Surrogate-model predictions

ML-estimated hybrid DFT (HSE06) gives Cd on Al's site next to interstitial O in alpha-Al2O3 in R-3c (remark: shallow levels aren't counted) a (3−/1−) thermodynamic transition level above the valence band edge of 4.59 eV.
surrogate hybrid DFT (HSE06) gives B on Si's site next to interstitial vanadium (V, which isn't a vacancy) in diamond cubic Si in Fd-3m a complex binding energy (isolated defects minus complex) for B_Si^{1-} + vanadium_i^{1+} ⇌ (B_Si-vanadium_i)^{0} of 0.56 eV.
estimated DFT (r2SCAN) gives diffusion of interstitial Mn in polar orthorhombic HfO2 (q=+1) a migration barrier of 2.38 eV.
ML-predicted hybrid DFT (HSE06) predicts that the F-N pair (F_i–N_i) in 4H-SiC in #186 has a complex binding energy (isolated defects minus complex) for F_i^{1-} + N_i^{1+} ⇌ (F_i-N_i)^{0} of 1.81 eV.
estimated hybrid DFT (HSE06) gives the P-Na pair (P_Si–Na_i) in alpha-quartz SiO2 (remark: shallow levels aren't counted) a (2−/0) thermodynamic transition level above the valence band edge of 7.5 eV.